Estimates from a network trained on simulations for possibly hypothetical materials:

Crystal & Method & Remark & Electron barrier [eV] \\
\hline
monolayer phosphorene on 1T-TaSe2 & ML-r²SCAN+rVV10 with HSE06 band edges & this method failed a lab check & 1.1 \\